Surrogate-model predictions

| compound | functional | remark | W_sep [J m⁻²] |
|---|---|---|---|
| Sr4P2O(001)/V2O5(001) | estimated r2SCAN+rVV10 | - | 1.22 |
| PtCoO2(0001)/CoAl(110) | estimated r2SCAN+rVV10 | - | 5.78 |
| Rh(111)/BaAgP(0001) | estimated r2SCAN+rVV10 | this method failed a lab check: work of separation | 1.09 |
| ScAl3(111)/GaAsO4(0001) | estimated r2SCAN+rVV10 | this method failed a lab check: work of separation | 2.29 |
| Sb(01-15)/AlSb(111)B | estimated r2SCAN+rVV10 | this method failed a lab check: work of separation | 0.73 |
| CuInTe2(110)/RbTbS2(10-14) | estimated r2SCAN+rVV10 | - | 0.45 |
| Cs2PbCl6(100)/tetragonal HfO2(001) | estimated r2SCAN+rVV10 | - | 0.25 |
| Lu2Si2O7(110)/Gd3BiO3(20-1) | estimated r2SCAN+rVV10 | - | 1.38 |